crystal, symmetry, case, method, remark, result
Hf2Ni contact on diamond (001), -, -, ML-r2SCAN with HSE06 band edges, this method failed a lab check, n-type Schottky barrier height 4.04 eV
Cs2NbCl2O4, P4/mnc, -, ML-r2SCAN+rVV10, without LO-TO splitting, maximum zone-center phonon frequency (no LO-TO splitting) 1023 cm-1
tetragonal TaO2 (100)/rhombohedral MgTiO3 (0001), -, -, ML-r2SCAN+rVV10 with HSE06 band edges, this method failed a lab check, n-type Schottky barrier height 1.85 eV
amorphous Co64Si36 oxynitride with 35% N, -, -, ML-DFT-r2SCAN, a learned potential made the glass, εs 10.9
cubic Mn6Ti8O25, No. 221, -, ML-r2SCAN+rVV10, -, predicted energy gap 1.43 eV
orthorhombic ScRuGa, No. 62, -, ML-DFT-r2SCAN, -, intrinsic resistivity at 300 K 57 μΩ·cm
monoclinic VFe2CoB4O12, No. 14, -, ML-r2SCAN+U, -, mh 13.1 mₑ
crystalline Re3W gate on a-ZrO2, -, -, ML-DFT-r2SCAN, a learned potential made the glass, unrelaxed Wad 2.63 J m-2
monoclinic TlGdP2S6, No. 4, -, ML-r2SCAN+rVV10, -, effective mass of electrons 6.0 mₑ
rhombohedral Rb2Ba4Mn5TeO18, No. 166, temp. 300 K, ML-r2SCAN+U, -, lattice thermal conductivity κ_pure of isotopically pure material 1.90 W/(m·K)
amorphous Si21S79, -, -, ML-r2SCAN+rVV10, a learned potential made the glass, formation energy E_f -0.38 eV per atom
trigonal Ho3Mg2Zn(11-20) surface, No. 164, -, ML-DFT-r2SCAN, -, work function φ 3.64 eV
Sc (0001) contact to 1L-SnO, -, -, ML-r2SCAN+rVV10 with HSE06 band edges, this method failed a lab check, n-type Schottky barrier height 1.61 eV
monoclinic NaSr2InBr6, No. 8, -, ML-r2SCAN+rVV10, -, effective mass of electrons 0.97 mₑ
orthorhombic Cs4NpO5, No. 42, -, ML-r2SCAN and r2SCAN+rVV10, -, electronic dielectric constant 3.46
P2O3(SeO4)2, C2/c, interstitial P, ML-r2SCAN with HSE06 band edges, further charges may be stable, (0/-) acceptor level above the valence band 3.11 eV